Surrogate-model predictions

Task: estimate the ML-predicted HSE06 result for a complex of a Na atom occupying a Hf lattice site and a Be atom occupying a Hf lattice site in ferroelectric orthorhombic hafnium dioxide (remark: shallow levels aren't counted).
Answer: (3-/5-) CTL above the VBM 2.37 eV